Approximate values from a learned model for known or invented materials (not first-principles results):

We ran ML-r2SCAN+rVV10 with HSE06 band edges on a Ga dopant on a Mg site in monoclinic CdMg2Se3 (Cc) (at the chemical potential limit most favorable to the defect) (remark: further charges may be stable) and found that its formation energy in the 0 charge state with the Fermi level at the valence band maximum is 1.10 eV.
We ran ML-r2SCAN with HSE06 band edges on a Ti dopant on a Nb site in orthorhombic NbCsB2O6 (Pmn2_1) (at the chemical potential limit most favorable to the defect) (remark: further charges may be stable) and found that its formation energy in the 0 charge state with the Fermi level at the valence band maximum is 1.23 eV.
When a C dopant on a P site in monoclinic FeP4 (iron tetraphosphide) (P2_1/c) (at the chemical potential limit most favorable to the defect) is calculated with ML-r2SCAN with HSE06 band edges (remark: further charges may be stable), the formation energy in the 0 charge state with the Fermi level at the valence band maximum is 2.37 eV.
We ran ML-r2SCAN+rVV10 with HSE06 band edges on Ir on Mo's site in W7MoO16 (P-6m2) (in the growth that favours it most) (remark: further charges may be stable) and found that its formation energy in the 0 charge state with the Fermi level at the valence band maximum is 1.83 eV.
When a Zn dopant on a Si site in wurtzite-stannite CdCu2SiSe4 (at the chemical potential limit most favorable to the defect) is calculated with ML-r2SCAN with HSE06 band edges (remark: further charges may be stable), the formation energy in the 0 charge state with the Fermi level at the valence band maximum is 2.03 eV.
We ran ML-r2SCAN+rVV10 with HSE06 band edges on an Ag-on-S antisite defect in orthorhombic ordered AgSn0.5Si0.5S2 (Pmn2_1) (at the chemical potential limit most favorable to the defect) (remark: further charges may be stable) and found that its formation energy in the 0 charge state with the Fermi level at the valence band maximum is 1.75 eV.
We ran ML-r2SCAN+rVV10 with HSE06 band edges on an As dopant on a Se site in monoclinic P2Se3 (diphosphorus triselenide) (C2/m) (at the chemical potential limit most favorable to the defect) (remark: further charges may be stable) and found that its formation energy in the 0 charge state with the Fermi level at the valence band maximum is 0.99 eV.
We ran ML-r2SCAN with HSE06 band edges on a Pt dopant on a Sn site in orthorhombic SnGa4O7 (Pmn2_1) (at the chemical potential limit most favorable to the defect) (remark: further charges may be stable) and found that its formation energy in the 0 charge state with the Fermi level at the valence band maximum is 2.51 eV.